# ML estimates for real and hypothetical materials (not simulated directly)

ML-r²SCAN predicts that Li₄Ag₃Ni₃Te₂O₁₆ [C2] has an estimated energy band gap of 0.09 eV. ML-r2SCAN with HSE06 band edges gives LaSe on Si(111), with segregated Sn (remark: this method failed a lab check) a barrier height ΦBn of 0.58 eV. ML-r²SCAN gives Si–Al–Ta–O glass (21.6 at.% Si, 7.4 at.% Al, 4.7 at.% Ta and 66.2 at.% O) (remark: a learned potential made the glass) an estimated Eg including tail states of 3.88 eV. ML-r2SCAN with HSE06 band edges gives AlN(0001̄) contacted by HfW₂ (remark: this method failed a lab check) a barrier height ΦBn of 1.15 eV. ML-r²SCAN predicts that amorphous Si48Ta33Y19 oxynitride with 12% N (remark: a learned potential made the glass) has a formation energy per atom of -2.84 eV atom⁻¹. ML-HSE predicts that Sr₃CaMnO₆ [R3̄c] has an estimated energy band gap of 4.13 eV. ML-r2SCAN with HSE06 band edges predicts that Li on Zn's site in ZnMn4S5 [I-4m2] (remark: further charges may be stable) has a charge-state transition level (+/0) referenced to the VBM of 0.35 eV. ML-DFT-LDA gives a (311̄)-oriented Mo₄B₃ surface [C2/m] a surface formation energy of 3.18 J m-2. ML-r2SCAN+rVV10 predicts that a (102)-oriented K₂Ag₃Se₃ surface [C2/m] has a workfunction of 4.36 eV. ML-GGA-PBEsol gives a (151)-oriented CrW surface [Cmmm] a workfunction of 4.40 eV. ML-r²SCAN gives HfIrAl5 [P4/mmm] a K0 of 130 GPa. ML-r²SCAN gives Y–Si–Ti–Ta–O glass (14.7 at.% Y, 11.6 at.% Si, 4.6 at.% Ti, 4.2 at.% Ta and 64.9 at.% O) (remark: a learned potential made the glass) a formation energy per atom of -3.32 eV atom⁻¹.